## ordered Hf0.0625Ti0.4375Zr0.5C(031) (P-1)
ML-DFT (r2SCAN) results
surface energy: 1.70 J/m2

## AlP6N11 (C2/m)
ML-DD-r2SCANH with spin-orbit coupling results
predicted band gap: 5.26 eV

## KAgSn(101) (Pnma)
ML-DFT (r2SCAN) results
adsorption energy of O by r2SCAN: -0.08 eV

## PbCu2O3 (Pmmn), (001) surface
ML-r2SCAN+U+rVV10 results
ionization energy: 4.13 eV

## CaBeSe2 (I-42d)
ML-DFT (r2SCAN) results
remark: without LO-TO splitting
top optical phonon: 486 cm-1

## Sr2Ta2O7 (Fd-3m)
ML-PBE0 results
remark: without LO-TO splitting
top optical phonon: 906 cm-1

## TiN(100) contact to 1L α-In2Se3 (tetrahedral In down)
ML-r2SCAN+rVV10 with HSE06 band edges results
remark: this method failed a lab check
electron barrier: -0.11 eV

## NaGe2SbTe4(0001) (R-3m)
ML-DFT (r2SCAN) results
surface energy: 0.22 J/m2

## MgZnTe2O7 (P2_1/c), V_Mg^0, Mg-rich
ML-DFT (r2SCAN) results
defect formation energy: 9.64 eV

## SiGe (Ge content 96.875%)/SiGe (Ge content 56.25%) heterojunction on a (001) GaAs substrate
ML-HSE06 + spin-orbit coupling results
remark: this method failed a lab check
electron barrier from the first layer into the second: -0.22 eV

## CaTiO(VO4) (C2/c)
ML-r2SCAN+U results
bulk modulus: 128 GPa

## CaSb2O6(11-20) (P-31m)/CuInSe2(110) (I-42d) heterojunction
ML-r2SCAN+rVV10 with HSE06 band edges results
valence offset (film less substrate): -3.14 eV

## Hf3NiMn2GaAl2 (P4mm)
ML-DFT (r2SCAN) results
predicted band gap: 0.00 eV

## In0.1875Al0.6875Ga0.125N/InAlN (In content 18.75%) heterojunction on a (10−10) GaN substrate
ML-HSE06 + spin-orbit coupling results
remark: this method failed a lab check
electron barrier from the first layer into the second: 0.07 eV

## Lu2Zn2Sn(201) (P4/mbm)
ML-DFT (r2SCAN) results
adsorption energy of N by r2SCAN: -1.77 eV

## 1L WS2 channel with an amorphous Ca0.9Ti0.1O1.1 dielectric
ML-r2SCAN with hybrid band edges results
remark: a learned potential made the glass; this method failed a lab check
electron barrier: 2.98 eV

## InGaSb (In content 43.75%)/AlGaSb (Al content 62.5%) heterojunction on a (001) GaSb substrate
ML-HSE06 + spin-orbit coupling results
remark: this method failed a lab check
hole barrier from the first layer into the second: 0.41 eV

## TaC(100) contact to 1L PtS2
ML-r2SCAN+rVV10 results
unrelaxed work of separation: 1.27 J/m²

## amorphous W oxynitride with 48% N
ML-r2SCAN+rVV10 results
remark: a learned potential made the glass
formation energy: -1.39 eV/atom

## ordered Hg0.8Zn0.2S (R3m), S_i, in the growth that favours it most
ML-r2SCAN with HSE06 band edges results
remark: further charges may be stable
formation energy with Fermi level in mid gap: 0.95 eV

## a-S0.36P0.34Ge0.3
ML-r2SCAN+rVV10 results
remark: a learned potential made the glass
density: 3.20 g/cm³

## K2Mn(AsO4)2 (P-1)
ML-r2SCAN+U results
mean electron mass: 9.8 m_e

## Zr6Pd7Ga16 (Fm-3m)
ML-DFT (r2SCAN) results
remark: without LO-TO splitting
top optical phonon: 249 cm-1

## CaSnO3/SrHfO3 heterojunction on a (001) LaSc0.25In0.75O3 substrate
an ML model of a dielectric-dependent hybrid + spin-orbit coupling results
remark: this method failed a lab check
hole barrier from the first layer into the second: -0.16 eV